Calculated results with some random noise added

Q: What does approximate HSE06 hybrid DFT give for P on Si's site next to interstitial Ni in diamond cubic Si (Fd-3m)?
A: The complex binding energy (isolated defects minus complex) for EF = Ev + Eg/2 is 0.34 eV.

Task: estimate the approximate HSE06 hybrid DFT result for a W_Hf-V_O pair in m-HfO2.
Answer: (3+/2+) defect level above the top of the valence band 2.97 eV